Learned estimates of DFT results for real and hypothetical materials (not calculations)

| Crystal | Space group | Case | Method | Remark | Trap level E_t − E_v (+/0) [eV] |
|---|---|---|---|---|---|
| SrY2S4 | Pnma | Br(S) center | ML-HSE06 | further charges may be stable | 2.7 |